| Compound | Theory | Remark | Estimated Tauc optical gap [eV] |
|---|---|---|---|
| amorphous Pb83Zr17 oxide | ML-r²SCAN with HSE06's shift | a learned potential made the glass; this method failed a lab check | 2.72 |
| glassy Bi–Na–Sr–O (29.1 at.% Bi, 8.1 at.% Na, 7.6 at.% Sr and 55.3 at.% O) | ML-r²SCAN with HSE06's shift | a learned potential made the glass; this method failed a lab check | 2.97 |
| glassy Sn–Si–Ga–Al–O (17.3 at.% Sn, 6.7 at.% Si, 6 at.% Ga, 5.3 at.% Al and 64.8 at.% O) | ML-r²SCAN with HSE06's shift | a learned potential made the glass; this method failed a lab check | 3.08 |
| amorphous Ta80Zr15Sc5 oxide | ML-r²SCAN with HSE06's shift | a learned potential made the glass; this method failed a lab check | 4.70 |
| glassy GeSbSeS (atomic ratio Ge:Sb:Se:S = 10:60:27:3) | ML-r²SCAN with HSE06's shift | a learned potential made the glass; this method failed a lab check | 0.35 |
| glassy Ta–Li–O–N (32.7 at.% Ta, 5.3 at.% Li, 17.4 at.% O and 44.6 at.% N) | ML-r²SCAN with HSE06's shift | a learned potential made the glass; this method failed a lab check | 3.02 |
| amorphous Zr60Al32Ru8 oxide | ML-r²SCAN with HSE06's shift | a learned potential made the glass; this method failed a lab check | 4.21 |
| glassy In–Hf–O (18.6 at.% In, 17.9 at.% Hf and 63.6 at.% O) | ML-r²SCAN with HSE06's shift | a learned potential made the glass; this method failed a lab check | 3.52 |